ML-r2SCAN+rVV10 predicts that Ni (001)/MoSi2 (001) (remark: this method failed a lab check) has a work of separation of 4.74 J/m². ML-r2SCAN+rVV10 gives amorphous Ba81P19 oxide (remark: a learned potential made the glass) a formation energy of -2.97 eV/atom. ML-RPBE gives the (010) surface of TlRh2O4 [Pmmn] a ΔE_Cl (RPBE) of 0.50 eV. ML-r2SCAN+rVV10 gives melt-quenched amorphous SiB0.524C3.238 (density 2.455 g/cm³) (remark: a learned potential made the glass) a formation energy of 0.47 eV/atom. ML-r2SCAN+rVV10 with HSE06 band edges gives Na (110)/NaCl (001) an n-type Schottky barrier of 1.28 eV. ML-DFT (r2SCAN) predicts that the (112) surface of Y2Li2Ge [Immm] has a surface formation energy of 0.87 J/m². ML-r2SCAN+rVV10 gives RbBaSr2Li2Cl9 [C2/c] a compression modulus of 27.1 GPa. ML-r2SCAN, quasi-harmonic to first order predicts that SiP6Ru3Au6 [P4/mmm] has a direction-averaged linear expansion coefficient α_L(300 K) computed with the r2SCAN functional of 9.7 ppm/°C. ML-r2SCAN+rVV10 predicts that W2Ni5Ge3 [Ibam] has a compression modulus of 222 GPa. ML-r2SCAN+rVV10 with HSE06 band edges predicts that C on the O site (C_O) in Ba3Sb2O [Pbam] (in the growth that favours it most) (remark: further charges may be stable) has a defect formation energy E^f for a mid-gap Fermi level of 4.46 eV. ML-r2SCAN+rVV10 with HSE06 band edges predicts that hexagonal YSi2 (10-10) on SrSiN2 (100) (I-42d) (remark: this method failed a lab check) has an n-type Schottky barrier of 2.40 eV. ML-DFT (r2SCAN) predicts that a Ni3Nb electrode on a-HfO2 (remark: a learned potential made the glass) has a rigid work of separation of 2.35 J/m². ML-hybrid DFT (HSE06) gives the (101) surface of CdTaO2N [I4/mcm] (from the bulk band edges) an E_vac − E_VBM of 6.50 eV. ML-r2SCAN and r2SCAN+rVV10 gives InGaSe3 [P63/m] an ε(0) of 10.8. ML-DFT (r2SCAN) gives GeIrRhF10 [P2/c] (remark: without LO-TO splitting) a highest-frequency Γ mode without LO–TO splitting of 690 cm⁻¹. ML-r2SCAN+rVV10 gives CuPd (110)/TiO2-terminated BaTiO3 (001) (remark: this method failed a lab check) a work of separation of 1.48 J/m². ML-HSE06+SOC gives an In0.3125Ga0.6875P0.875Sb0.125/AlGaAs (37.5% Al) heterostructure, coherently strained to (001)-oriented Al0.6875Ga0.3125P (remark: this method failed a lab check) a valence band step from Al0.375Ga0.625As to In0.3125Ga0.6875P0.875Sb0.125 of 0.12 eV. ML-r2SCAN+rVV10 gives In (101)/WSi2 (101) (remark: this method failed a lab check) a work of separation of 1.70 J/m². ML-r2SCAN+U and HSE06 gives MgTl2MoO6 [P1] an ε(0) of 28.8. ML-DFT (r2SCAN) gives GaSi3N5 [Pna2_1] an ε(0) of 8.4. ML-HSE06+SOC predicts that an InAlSb (56.25% In)/ZnTe heterostructure, coherently strained to (110)-oriented GaSb (remark: this method failed a lab check) has a valence band step from ZnTe to In0.5625Al0.4375Sb of 0.84 eV. ML-DFT (r2SCAN) gives Ti9Co3BiSe10 [I-42m] a compression modulus of 76 GPa. ML-DFT (r2SCAN) predicts that BaPt4P6 [C2/c] has an ε(0) of 21.8. ML-DFT (r2SCAN) predicts that melt-quenched amorphous SiAsSe (atomic ratio Si:As:Se = 36:29:35) (remark: a learned potential made the glass) has a static dielectric constant of 9.0.